Machine-learning estimates, not calculations

P63/mmc Hf3Al3C5(0001) on I41/amd LuPO4(100) by ML-predicted r2SCAN+rVV10 (remark: this method failed a lab check: work of separation) => separation work 1.66 J/m²
Fm-3m SnF3(110) on P21/m ZrS3(001) by ML-predicted r2SCAN+rVV10 => separation work 0.12 J/m²
zircon-type ZrSiO4 (101)–Re (0001) interface by ML-predicted r2SCAN+rVV10 (remark: this method failed a lab check: a work of adhesion's change between two substrates) => ideal work of separation (W_sep) 1.26 J/m²
I4/mmm Ba4As2O(101) on Pnma SrCaSi(100) by ML-predicted r2SCAN+rVV10 => separation work 1.08 J/m²